| Compound | Symmetry | Theory | Formation energy from the elements [eV atom⁻¹] |
|---|---|---|---|
| Li24Si6Ge2IrPt3 | P-3m1 | ML-DFT (r2SCAN) | -0.48 |
| Ba3Zn7CuPd2Pt | P-3m1 | ML-DFT (r2SCAN) | -0.41 |
| Ga7Ag9Pt | I212121 | ML-DFT (r2SCAN) | -0.03 |
| PtTiSe4 | C2/m | ML-r²SCAN+rVV10 | -0.84 |